A fitted model's guesses for materials that may not exist

Compound	Symmetry	System	Functional	Remark	Result
Sc₃AlO	Cmmm	-	ML-r2SCAN+U+rVV10	-	bulk modulus 104 GPa
germanium(IV) oxide	P4₂/mnm	point defect Liᵢ	ML-HSE06	further charges may be stable	transition level above valence band (+1/0) 3.79 eV
MoC	P-6m2	(10-10) surface	ML-r2SCAN	-	adsorption energy of SH by r2SCAN -2.11 eV
glassy Si₀.₅₂Al₀.₄₈O₁.₇₆	-	-	ML-r2SCAN	a learned potential made the glass	formation energy -2.99 eV/atom
RaCu2SnS4	P3121	(0001) surface, from the bulk band edges	ML-HSE06	-	ionization energy 3.87 eV
BaCaMgCrN₄	Pmmn	-	ML-r2SCAN	-	estimated band gap 1.47 eV
LaNi₄Ga₈	I4/mmm	-	ML-r2SCAN	-	formation energy -0.41 eV/atom
BeZnSi₂As₄	I4̄	point defect O_As	ML-r2SCAN with HSE06 band edges	further charges may be stable	transition level above valence band (0/-1) 0.83 eV
Li₂SiO₃(100) covered by Os(0001)	-	-	ML-r2SCAN+rVV10 with HSE06 band edges	-	electron barrier 3.75 eV
Rh₃SnBi₂	Cmcm	(001)-oriented surface	ML-r2SCAN	-	surface energy 1.06 J/m2
crystalline PdSc on amorphous ZrO2 with 2 O/nm² between them	-	-	ML-r2SCAN	a learned potential made the glass	unrelaxed work of separation 4.32 J/m²
Ru₈Ir(PF₆)₇F₆	P1̄	-	ML-HSE06	-	estimated band gap 2.25 eV
amorphous SiO₂/HfO₂ stack with an oxide layer whose cations are 75% samarium and 25% promethium	-	-	ML-r2SCAN	a learned potential made the glass; this method failed a lab check; the HfO2 is largely crystalline	threshold shift -0.512 V
amorphous Na44Zr43Hf13 oxide	-	-	ML-r2SCAN+rVV10	a learned potential made the glass	Young's modulus 86 GPa
glassy La₀.₅₇W₀.₂₈Y₀.₁₅O₁.₉₂	-	-	ML-r2SCAN+rVV10	a learned potential made the glass	formation energy -3.31 eV/atom
OsC₆N₄H₈Cl₄	P1̄	-	ML-r2SCAN+rVV10	-	hole mass 12.4 m_e
PtAs₂(100) (Pa3̄)/BaCu₂Se₂(101) (Pnma) interface	-	-	ML-r2SCAN+rVV10 with HSE06 band edges	-	valence offset (film less substrate) 0.09 eV
Cs2SnGeTe4	P21/c	interstitial H	ML-HSE06	further charges may be stable	transition level above valence band (+1/0) 0.86 eV
TiPtGe	Pnma	-	ML-r2SCAN	without LO-TO splitting	highest zone-center phonon frequency 290 cm-1
IrSi(010) covered by Sr(111)	-	-	ML-r2SCAN+rVV10	this method failed a lab check	work of separation 2.68 J/m²
amorphous Al49Si40Ba11 oxynitride with 34% N	-	-	ML-r2SCAN with HSE06's shift	a learned potential made the glass; this method failed a lab check	estimated Tauc gap 4.99 eV
FeTe4Ru2PbS4	Pmm2	-	ML-r2SCAN+U	without LO-TO splitting	highest zone-center phonon frequency 356 cm-1
Mg₃HfAu₄	P4/mmm	-	ML-r2SCAN	-	formation energy -0.59 eV/atom
Ho₃ZnN	Pnma	point defect Va_N⁰, N-rich	ML-r2SCAN	-	formation energy 4.68 eV